According to ML-HSE06, monoclinic SrLi<sub>2</sub>SnF<sub>8</sub> in No. 10 has an optical dielectric constant of 2.03.
At the ML-HSE06 level, triclinic CdV<sub>2</sub>(As<sub>2</sub>O<sub>7</sub>)<sub>2</sub> in No. 2 shows an optical dielectric constant of 3.48.
According to ML-r²SCAN and r²SCAN+rVV10, YSnI5 in C2/m has an optical dielectric constant of 4.98.
At the ML-r2SCAN level, triclinic Y<sub>2</sub>TiO<sub>5</sub>(O<sub>2</sub>) in No. 2 shows an ε<sub>∞</sub> (r2SCAN) of 4.00.
At the ML-r2SCAN level, SrSi(NbO4)2 in C2/m shows an optical dielectric constant of 3.52.
At the ML-r²SCAN and r²SCAN+rVV10 level, orthorhombic SrTm<sub>2</sub>Bi<sub>2</sub>Te<sub>7</sub> in No. 74 shows an optical dielectric constant of 12.3.
At the ML-HSE06 level, K3HSe2O8 in C2/m shows an optical dielectric constant of 2.39.
According to ML-HSE06, rhombohedral KAl<sub>11</sub>O<sub>16</sub>F<sub>2</sub> in No. 166 has an optical dielectric constant of 2.58.
According to ML-r2SCAN, monoclinic Sr<sub>3</sub>Nb<sub>4</sub>O<sub>12</sub>F<sub>2</sub> in No. 5 has an ε<sub>∞</sub> (r2SCAN) of 4.36.
At the ML-PBEsol level, Mg2CrO5 in C2/m shows an optical dielectric constant of 3.69.
According to ML-HSE06, CaZnVO4F in C2/c has an optical dielectric constant of 3.32.
According to ML-r²SCAN+U and HSE06, tetragonal Sr<sub>2</sub>CrSnO<sub>6</sub> in No. 123 has an optical dielectric constant of 4.71.
At the ML-HSE06 level, tetragonal SrC<sub>4</sub>N<sub>6</sub> in No. 136 shows an optical dielectric constant of 2.55.
According to ML-HSE06, cubic Ti<sub>3</sub>N<sub>4</sub> in No. 220 has an optical dielectric constant of 13.5.
At the ML-r2SCAN level, orthorhombic Ca<sub>7</sub>GeN<sub>6</sub> in No. 60 shows an optical dielectric constant of 5.47.
At the ML-HSE06 level, RbAlH4P4O14 in P-1 shows an optical dielectric constant of 2.33.
According to ML-HSEsol, trigonal SrCaMg<sub>4</sub>BiSb<sub>3</sub> in No. 156 has an optical dielectric constant of 9.4.
At the ML-r2SCAN level, orthorhombic ZnAlNOF<sub>6</sub> in No. 74 shows an ε<sub>∞</sub> (r2SCAN) of 2.20.
According to ML-r²SCAN and HSE06, triclinic BaYF<sub>6</sub> in No. 2 has an optical dielectric constant of 2.59.
At the ML-HSE06 level, SrCa3F8 in Pm-3m shows an optical dielectric constant of 2.15.
At the ML-r²SCAN and r²SCAN+rVV10 level, monoclinic SrAgAuGeSe<sub>4</sub> in No. 4 shows an optical dielectric constant of 7.49.
At the ML-r2SCAN level, monoclinic GeTa<sub>2</sub>O<sub>6</sub> in No. 15 shows an optical dielectric constant of 5.35.
At the ML-r2SCAN level, orthorhombic Gd<sub>4</sub>SbO<sub>4</sub>Cl in No. 65 shows an ε<sub>∞</sub> (r2SCAN) of 6.93.
At the ML-HSE06, on the structure from r²SCAN+U level, rhombohedral ScGaO<sub>3</sub> in No. 161 shows an optical dielectric constant of 4.01.